Estimates for ideal, clean interfaces

P63/mmc Ti2AlN(0001) on F-43m ZnTe(111)A by ML-r²SCAN+rVV10 (remark: this method failed a lab check: work of separation) => W_sep 2.32 J/m2